Estimates for ideal, clean interfaces

Calculations on Pnma NdScO3(001) on F-43m GaN(110) with estimated r2SCAN+rVV10 yield an interfacial work of separation of 2.02 J m-2.

Calculations on Cd(0001) on Bi2O2Se(112) with estimated r2SCAN+rVV10 (remark: this method failed a lab check: work of separation) yield an interfacial work of separation of 0.68 J m-2.

With estimated r2SCAN+rVV10, we obtain for Y2BiO2(101) on Te2SO7(110) (remark: this method failed a lab check: work of separation) an interfacial work of separation of 1.08 J m-2.

With estimated r2SCAN+rVV10, we obtain for Fm-3m Pd(111) on I4/mmm NbGa3(101) an interfacial work of separation of 4 J m-2.

Calculations on P63/mmc Tc(0001) on P63/mmc Co(0001) with estimated r2SCAN+rVV10 yield an interfacial work of separation of 4.65 J m-2.

With estimated r2SCAN+rVV10, we obtain for LaSe(100) on cubic ZrO2(111) (remark: this method failed a lab check: work of separation) an interfacial work of separation of 1.01 J m-2.

Calculations on Ag3PO4(100) on CaSe(100) with estimated r2SCAN+rVV10 yield an interfacial work of separation of 1.32 J m-2.

With estimated r2SCAN+rVV10, we obtain for SrCO3(001) on WSe2(0001) an interfacial work of separation of 0.33 J m-2.

Calculations on P42/mnm MoO2(101) on Fm-3m Co2MnSi(110) with estimated r2SCAN+rVV10 yield an interfacial work of separation of 2.1 J m-2.

Calculations on PdCoO2(0001) on Pt3Si(11-1) with estimated r2SCAN+rVV10 yield an interfacial work of separation of 4.56 J m-2.

Calculations on Ag(111) on SrO2(001) with estimated r2SCAN+rVV10 (remark: this method failed a lab check: work of separation) yield an interfacial work of separation of 0.78 J m-2.

Calculations on LaGa2(10-11) on Sn(110) with estimated r2SCAN+rVV10 yield an interfacial work of separation of 1.8 J m-2.